Q: What does ML-r2SCAN meta-GGA give for Mn as a dilute alloying solute in titanium (Ti) [No. 194]?
A: The E_sol relative to the pure solute element is 0.12 eV.

Task: estimate the ML-r2SCAN meta-GGA result for La on ZnSe(110).
Answer: interface energy -4.49 J/m²

Q: What does ML-r2SCAN+rVV10 give for Tl2AcAsS4 [P2/m]?
A: The hole effective mass m_p* is 0.46 m0.

Task: estimate the ML-HSE06 hybrid DFT result for CsSr6Li2BiAs4 [No. 59].
Answer: electronic part of the relative permittivity (ε_el) 6.98

Task: estimate the ML-r2SCAN with HSE06's shift result for amorphous Si83Mg17 oxynitride with 70% N (remark: a learned potential made the glass; this method failed a lab check).
Answer: predicted optical band gap E_g from the Tauc plot 4.86 eV

Q: What does ML-r2SCAN meta-GGA give for the (101) surface of LaLu2O3N [Pnma]?
A: The surface energy is 1.19 J/m².

Q: What does ML-r2SCAN+rVV10 give for the Mo-terminated SrMoO3(001)–Pb(111) interface (remark: this method failed a lab check)?
A: The ideal work of separation is 0.96 J/m².

Task: estimate the ML-r2SCAN+rVV10 result for bilayer CoSe (remark: this method failed a lab check).
Answer: W_sep 0.380 J/m²

Q: What does ML-r2SCAN+rVV10 with HSE06 band edges give for Pm-3m HfIr3(111) on I41/amd Mg2NF(100) (remark: this method failed a lab check)?
A: The n-type SBH is 1.62 eV.

Task: estimate the ML model of the study of adsorption in HSE06 (starting from r2SCAN's structures) result for the (0001) face of Sb4CaSe7 [No. 164].
Answer: HSE06-calculated hydrogen adsorption energy ΔE_H 1.09 eV

Task: estimate the ML-r2SCAN+rVV10 result for C12H9Cl2CuGe3S [No. 2].
Answer: hole effective mass m_p* 10.6 m0

Q: What does ML-r2SCAN meta-GGA give for the (110) face of zinc diselenite (ZnSe2O5) [No. 15] (from the bulk band edges)?
A: The E_vac − E_VBM is 6.64 eV.